Estimated by a model fitted to DFT

compound	space group	case	theory	result
cassiterite (SnO2)	-	Fe replacing a Sn atom paired with a Fe atom occupying a Sn site	ML-predicted HSE06	binding energy (Fermi level at the valence band's top) -0.38 eV
HfZrO4	Pc	Mg on Hf's site next to Si on Zr's site, an ordered alloy	ML-estimated HSE06	charge-conserving binding energy for Mg_Hf(0) + Si_Zr(0) → Mg_Hf–Si_Zr(0) 1.3 eV
wurtzite GaN	-	F at a N site paired with a Sb atom occupying a Ga site	ML-predicted HSE06	binding energy evaluated at the conduction band's bottom 1.75 eV
monoclinic HfO2	-	Br_O substitution paired with Sr on the Hf site	ML-predicted HSE06	binding energy (positive if they attract) (Br_O(+1) + Sr_Hf(0) → Br_O–Sr_Hf(+1)) 1.45 eV
β-Ga2O3	C2/m	Ge on the Ga sublattice in the first coordination shell of Co at an interstitial site	ML-estimated HSE06	reaction energy gain for Ge_Ga(+1) + Co_i(+1) + 2 e⁻ → Ge_Ga–Co_i(0) -0.2 eV
wurtzite AlN	P63mc	Sr substituting for Al beside As in place of one N atom	ML-estimated HSE06	binding energy for As_N(+3) + Sr_Al(+1) → As_N–Sr_Al(+4) 2.47 eV
crystalline InGaZnO4, with Ga and Zn ordered in rows	-	Y at an In site beside Ca in place of one In atom	ML-estimated HSE06	binding energy (positive if they attract) (Ca_In(0) + Y_In(0) → Ca_In–Y_In(0)) 0.12 eV
hafnon, HfSiO4	-	complex of sodium replacing a silicon atom and sulfur on the oxygen site	ML-HSE06	reaction energy gain for Na_Si(+1) + S_O(+2) → Na_Si–S_O(+3) 6.09 eV